formula  symmetry  case  theory  result
Ba₇Ta₈O₂₄ (221) surface  Pm3̄m  -  an ML model of the study of adsorption in HSE06 (starting from r²SCAN's structures)  H adsorption energy (HSE06) -0.96 eV
AlSiMn  Imm2  (010) surface  an ML model of the study of adsorption in HSE06 (starting from r²SCAN's structures)  S adsorption energy (HSE06) -1.69 eV
Sc₃LiC₄ (103) surface  Immm  -  ML-r2SCAN  F adsorption energy (r2SCAN) -2.95 eV
Zr₅Au₃ (0001) surface  P6₃/mcm  -  ML-RPBE  H adsorption energy (RPBE) -0.99 eV
NiPt₂Sn₆ (110) surface  I4/mmm  -  an ML model of the study of adsorption in HSE06 (starting from r²SCAN's structures)  ΔE_ads(CO) at the HSE06 level -0.99 eV
LaGaSb₂ (112) surface  P4̄m2  -  an ML model of the study of adsorption in HSE06 (starting from r²SCAN's structures)  ΔE_ads(OH) at the HSE06 level -1.05 eV
Na₄LiIO₆ (111̄) surface  C2/m  -  ML-RPBE  E_ads of OH (RPBE) 1.26 eV
SnIrO₄ (151) surface  Cmmm  -  an ML model of the study of adsorption in HSE06 (starting from r²SCAN's structures)  H adsorption energy (HSE06) -1.57 eV